These calculated values have been blurred a little, so none is exact

{"formula": "α-Al2O3", "sg": "R-3c", "case": "substitutional C on the Al site adjacent to the O interstitial", "xc": "approximate HSE06", "remark": "the host may rearrange around C_Al–O_i(+3)", "energy gain upon C_Al(+2) + O_i(+1) → C_Al–O_i(+3) [eV]": 1.25}
{"formula": "w-AlN", "case": "interstitial N in the first coordination shell of Zr on the Al sublattice", "xc": "approximate HSE06", "association energy for Zr_Al(-1) + N_i(-1) → Zr_Al–N_i(-2) [eV]": 2.59}
{"formula": "silicon", "case": "vacancy on the Si site beside substitutional In on the Si sublattice", "xc": "approximate HSE06", "neutral binding energy [eV]": 2.49}
{"formula": "monoclinic HfO2", "case": "Mg-on-Hf substitution paired with La on the Hf sublattice at nearest-neighbour distance", "xc": "approximate HSE06", "complex binding energy with E_F at mid-gap [eV]": -0.24}
{"formula": "HfZrO4", "sg": "Pc", "case": "Al on Hf's site next to N on O's site, an ordered alloy", "xc": "approximate HSE06", "binding energy of the +3 complex [eV]": 3.44}
{"formula": "wurtzite GaN", "case": "P on N's site next to interstitial Be", "xc": "approximate HSE06", "complex binding energy with E_F at the valence band's top [eV]": -0.45}
{"formula": "monoclinic ZrO2", "sg": "P21/c", "case": "Ta_Zr-O_i complex", "xc": "approximate HSE06", "binding energy (positive if they attract) (Ta_Zr(+1) + O_i(+1) → Ta_Zr–O_i(+2)) [eV]": 0.11}
{"formula": "InGaZnO4", "sg": "P2/m", "case": "Mg on Zn's site next to N on O's site, an ordered alloy", "xc": "approximate HSE06", "remark": "Mg_Zn–N_O(+5) has rearranged away from the named sites; Mg_Zn–N_O(+5) may not be converged; N_O(+5) may not be converged", "binding energy (positive if they attract) (Mg_Zn(0) + N_O(+5) → Mg_Zn–N_O(+5)) [eV]": -0.33}